Estimated by a model fitted to DFT

Calculations on the Ta_Hf–Sc_Hf complex in monoclinic HfO₂ with estimated HSE06 yield a complex binding energy for Sc_Hf⁻ + Ta_Hf⁻ -> (Sc_Hf-Ta_Hf)²⁻ (energy cost of separating the pair) of -0.15 eV.